Estimates for ideal, clean interfaces

Within ML-estimated r2SCAN+rVV10, tetragonal Ti4O5(101) with an orthorhombic ZrPtGe(101) overlayer is found to have a work of separation per unit area of 3.38 J/m².
monoclinic Nb2Se3(10-1) with a titanium disilicide (010) (Cmcm) overlayer was studied in ML-estimated r2SCAN+rVV10, where its work of separation per unit area equals 1.54 J/m².
cubic gallium phosphide (111)B with a rhombohedral KErS2(0001) overlayer was studied in ML-estimated r2SCAN+rVV10, where its work of separation per unit area equals 0.74 J/m².
Within ML-estimated r2SCAN+rVV10, hexagonal rhenium(10-10) with a face-centered cubic aluminum(100) overlayer is found to have a work of separation per unit area of 4.29 J/m².
C49 zirconium disilicide (001) with a tetragonal TiGa3(112) overlayer was studied in ML-estimated r2SCAN+rVV10, where its work of separation per unit area equals 2.36 J/m².
Within ML-estimated r2SCAN+rVV10, orthorhombic yttrium monosilicide (001) with a MAX-phase Zr2InN(0001) overlayer is found to have a work of separation per unit area of 2.68 J/m².
R-3m RbLaSe2(0001) on R-3m Sr2NI(10-14) was studied in ML-estimated r2SCAN+rVV10, where its work of separation per unit area equals 0.22 J/m².
Within ML-estimated r2SCAN+rVV10, cubic SrHg(100) with a cubic Cu3Au(100) overlayer is found to have a work of separation per unit area of 2.24 J/m².